Learned estimates of DFT results for materials that may not exist (not first-principles results)

## CsRbZrNb6O18 [I-4]
ML-r2SCAN meta-GGA results
remark: without LO-TO splitting
top optical phonon: 909 cm⁻¹